Q: What does ML-PBEsol give for Ba₂Au₆GaBi (100) [C2/m]?
A: The surface energy is 0.61 J/m2.

Task: estimate the ML-r2SCAN+rVV10 result for La₄P₃ (100) [I4̄3d].
Answer: surface energy 1.12 J/m2

Q: What does ML-r2SCAN give for ordered Sr₀.₅Ca₁.₅GaAg₂ [C2/m]?
A: The shear modulus is 14.9 GPa.

Task: estimate the ML-HSE06 result for PuF₅ (110) [C2/c] (from the bulk band edges).
Answer: ionization potential 11.05 eV

Task: estimate the ML-r2SCAN+U result for CsPdCoF₆ [Cc].
Answer: hole mass 10.1 m_e

Q: What does ML-r2SCAN+rVV10 give for NaSr2P5 [Cmc21]?
A: The hole mass is 0.98 m_e.

Q: What does ML-r2SCAN+rVV10 give for the ML MoSi₂N₄/thallium(0001) interface?
A: The unrelaxed work of separation is 0.33 J/m².

Task: estimate the ML-HSE06, on the structure from r2SCAN result for Ru2Ge3 [P-4c2].
Answer: electronic permittivity in HSE06 20.9

Q: What does ML-r2SCAN give for Se in dilute solid solution in Fe [I4̄3m]?
A: The heat of solution from its element is 0.82 eV.

Q: What does ML-r2SCAN give for amorphous (Ta₂O₅)₀.₅₈₇(ZrO₂)₀.₂₃₈(SiO₂)₀.₁₇₅ (remark: a learned potential made the glass)?
A: The static dielectric constant is 16.7.

Task: estimate the ML-r2SCAN result for the (131) surface of SrY2Mn3C6 [Amm2].
Answer: surface energy 1.35 J/m2

Task: estimate the ML-r2SCAN+rVV10 result for Nb3SeBr6Cl [P3m1].
Answer: electron effective mass 3.1 m_e

Q: What does ML-r2SCAN with hybrid band edges, after melting in r2SCAN give for amorphous Ti0.5Al0.5O1.07N0.46 on SiGe (remark: this method failed a lab check)?
A: The electron barrier is 0.60 eV.

Q: What does ML-PBE0 give for Ti₂Ni₃Mn₂Sn₂O₁₀ [P1̄]?
A: The formation energy is -1.94 eV/atom.

Task: estimate the ML-r2SCAN+rVV10 with HSE06 band edges result for F-43m CuI(100) on Ima2 Sr2In2O5(100).
Answer: valence offset (film less substrate) 0.69 eV

Task: estimate the ML-HSE06 result for BaAsO₃ (101̄) [P2₁/c] (from the bulk band edges).
Answer: ionization potential 6.55 eV

Q: What does ML-r2SCAN give for Nb₂FeZn₃ (213̄0) [P6₃/mmc]?
A: The surface energy is 2.12 J/m2.

Task: estimate the ML-r2SCAN+rVV10 on a learned potential's paths result for Sᵢ migration in KV₅S₈ [P1] (path: the easiest).
Answer: migration barrier 0.53 eV

Task: estimate the ML-r2SCAN+rVV10 with HSE06 band edges result for the ML bismuth oxychloride/copper(100) interface (remark: this method failed a lab check).
Answer: electron barrier -0.37 eV

Task: estimate the ML-HSE06 result for amorphous (SiO₂)₀.₆₄(MgO)₀.₃₆ (remark: a learned potential made the glass).
Answer: estimated gap with tail states 5.49 eV

Q: What does ML-r2SCAN+rVV10 give for Ba₄P₂Te (100) [I4̄2d]?
A: The ionization potential is 3.47 eV.

Q: What does ML-r2SCAN+rVV10 with HSE06 band edges give for I4/mmm Pt2Si(112) on I41/a BaMoO4(112), fit 2 (remark: this method failed a lab check)?
A: The electron barrier is 1.58 eV.

Task: estimate the ML-r2SCAN result for PtSn in contact with gallium arsenide (001).
Answer: interface energy 0.89 J/m²

Task: estimate the ML model of a learned potential result for amorphous Si₀.₆₆Ta₀.₃₄O₁.₇₄₄N₀.₂₈₄.
Answer: density 4.05 g/cm³

Q: What does ML-r2SCAN give for one beryllium and one zinc atom with their lattice sites swapped in ZnBe₃Se₄ [P4̄3m] (charge: 0)?
A: The energy to exchange two nearby atoms is -0.12 eV.

Task: estimate the ML-r2SCAN result for a dilute Rh solute in Cr [Im-3m].
Answer: heat of solution from its element 0.19 eV

Q: What does ML-HSE06 give for Rb₂K₅O₂Br₃ (103) [I4/mmm] (from the bulk band edges)?
A: The ionization potential is 2.70 eV.

Q: What does ML-PBEsol give for Sr₃CoGe₂ (201) [Pnma]?
A: The surface energy is 0.63 J/m2.

Q: What does ML-r2SCAN+rVV10 with HSE06 band edges give for Pnma CaSc2O4(100) on P3221 GeO2(10-10)?
A: The valence offset (film less substrate) is 1.67 eV.

Task: estimate the ML-r2SCAN result for Na₆FeH₈ [Fm3̄m].
Answer: estimated band gap 1.25 eV

Task: estimate the ML-r2SCAN result for Y₂IrRu [P4/mmm].
Answer: shear modulus 56 GPa

Q: What does ML-r2SCAN with HSE06 band edges give for scandium replacing aluminum in ordered AgAlSe₁.₅S₀.₅ [C2] (at the chemical potential limit most favorable to the defect) (remark: further charges may be stable)?
A: The formation energy with Fermi level in mid gap is 0.73 eV.